Estimates, from a fitted model

Columns: ML-estimated high-frequency dielectric constant; ML-estimated Debye temperature [K]; ML-estimated bulk modulus [gigapascals]; ML-estimated thermal conductivity k [W/(m K)]
AsCdSTb (P4/nmm, No. 129) | 9, 260, 66, 2.2
Lu2ZnS4 (I4/mmm, No. 139) | 5.4, 271, 77, 2.9
Zn4RbP3O12 | 2.6, 366, 47.4, 2.0
CrGeS4 | 7.4, 294, 31.5, 3.7
CrBa2S5 | 5.8, 238, 38.9, 1.2
ZnN2 | 4.3, 415, 80, 7.4
Al12Mg2Ba2O22 | 2.7, 563, 115, 3.4
Cd0.93Zn0.07O | 5.2, 341, 146, 4.9
PbZr0.69Se0.31O3 | 4.9, 283, 78, 1.1
LiB(MoO4)2 | 3.6, 361, 42.6, 2.6
HgFe2Se4 (Fd-3m, No. 227) | 11, 180, 40.6, 1.8
Ti3Mn3AlF21 | 2.3, 386, 41.1, 1.9
Ba1.6Eu2.4As2.6 (I-43d) | 10, 198, 40.3, 1.2
Ga6MnS10 | 5.4, 297, 49.1, 2.5
TlAs3 (Im-3, No. 204) | 15, 155, 32.0, 1.6
InZnVO5 | 4.2, 406, 112, 3.3
CuCr2RbO8 | 4.1, 258, 27.3, 2.1
DyInSbAs | 14, 222, 66, 8
CsLi3In3Fe5S14 | 5.4, 241, 32.5, 2.2
RbCl2 (I41/a) | 2.6, 143, 12.0, 0.78
Ba2PdS3 | 6.1, 241, 51, 1.3
EuAgAsSe3 (P21/c, No. 14) | 9, 182, 36.6, 0.65
Se0.15C0.85 | 4.8, 386, 30.6, 24
zinc metagermanate | 3.8, 491, 195, 7.2